## amorphous SiO2/HfO2 gate stack with 50% Gd–50% Sr oxide dipole layer
ML-r²SCAN results
remark: a learned potential made the glass; this method failed a lab check; the HfO2 is largely crystalline
change in threshold voltage: -0.859 V

## ZnGa2GeAs4 in #82, (100) slab
an ML model of the study of adsorption in HSE06 (starting from r²SCAN+rVV10's structures) results
HSE06 ΔE_ads(H): -0.01 eV

## Fe (110)/orthorhombic perovskite-type LaScO3 (100) interface
ML-r²SCAN+rVV10 with HSE06 band edges results
Schottky barrier to the conduction band: 1.88 eV

## Ca2GaBiAs in P21/m
ML-r²SCAN+rVV10 results
formation energy per atom: -0.87 eV atom⁻¹

## InSb2Si in #31
ML-HSE06 results
predicted bandgap energy: 0.05 eV

## Ba2SiAs3Pt16 in #164
ML-r²SCAN results
plasma frequency: 2.98 eV

## Ba4AcInRu2O12 in #12
ML-r²SCAN results
remark: without LO-TO splitting
ω_max(Γ): 766 cm⁻¹

## amorphous Al12As27Se61
ML-r²SCAN+rVV10 results
remark: a learned potential made the glass
elastic modulus: 18.6 GPa

## Tl (0001)–monolayer antimonene interface
ML-r²SCAN+rVV10 with HSE06 band edges results
remark: this method failed a lab check
Schottky barrier to the conduction band: 0.55 eV

## Sn2VO6 in Pmn21
ML-r²SCAN results
valence-band hole effective mass: 8.3 mₑ

## Ba (110)/TiSi2 (111) (C49 type) interface
ML-r²SCAN+rVV10 results
remark: this method failed a lab check
W_sep: 1.77 J m-2

## Sn4AsSe7 in #8
ML-r²SCAN+rVV10 results
plasma frequency: 1.87 eV